Machine-learning estimates, not calculations

crystal, theory, remark, result
A15 W (110)/cubic Cs₂TeCl₆ (110), ML-estimated r2SCAN+rVV10, this method failed a lab check: work of separation, work of interfacial separation 2.07 J m⁻²
P6/mmm BaAg5(0001) on Pm-3n Mo3Ga(110), ML-estimated r2SCAN+rVV10, -, work of interfacial separation 2.61 J m⁻²
full-Heusler Co₂FeAl (100)/rhombohedral Zr₃O (0001), ML-estimated r2SCAN+rVV10, -, work of interfacial separation 5.27 J m⁻²
Rh (001)/Mg-terminated MgB₂ (0001) stack, ML-estimated r2SCAN+rVV10, "this method has passed no lab check, and failed one on pairs that react", work of separation (WoS) 4.33 J m⁻²
monoclinic As₂Se₃ (010)/hexagonal BN (0001), ML-estimated r2SCAN+rVV10, -, work of interfacial separation 0.25 J m⁻²
B1 NdS (100)/tetragonal MoSi₂ (001), ML-estimated r2SCAN+rVV10, -, work of interfacial separation 1.69 J m⁻²
face-centered cubic Pb (111)/tetragonal Y₂BiO₂ (103), ML-estimated r2SCAN+rVV10, -, work of interfacial separation 0.76 J m⁻²
C2/m CoGe(110) on Im-3m W(100), ML-estimated r2SCAN+rVV10, -, work of interfacial separation 5.08 J m⁻²